Output of a DFT surrogate for materials that may not exist (not simulated directly).

## orthorhombic Mg2 O5 Si1 (Pnma)
ML-r2SCAN meta-GGA results
static dielectric constant: 6.38

## monoclinic O5 P2 (Pm)
ML-HSEsol results
predicted band gap Eg: 7.18 eV

## SrPdAl (Pnma), neutral Sr vacancy, Sr-rich
ML-r2SCAN meta-GGA results
defect formation enthalpy ΔHf: 2.06 eV

## SrNi7W8O32 (P3)
ML-r2SCAN, quasi-harmonic to first order results
direction-averaged linear expansion coefficient αL(300 K) computed with the r2SCAN functional: 7.3 ppm/K

## amorphous Ta0.52La0.27Mg0.21O1.92
an ML model of a learned potential results
mass per unit volume: 6.09 g/cm³

## hexagonal Br5 Co1 Na3 (P6122)
ML-r2SCAN+U+rVV10 results
valence-band hole effective mass: 4.0 m₀

## monoclinic Hg8 O16 Sn1 Zn7 (C2/m), substitutional C impurity at the O site
ML-r2SCAN with HSE06 band edges results
remark: further charges may be stable
charge-state transition level (+/0) referenced to the VBM: 0.54 eV

## cubic Al1 Mn2 Rh1 (F-43m)
ML-r2SCAN meta-GGA results
modulus of elasticity in shear: 61 GPa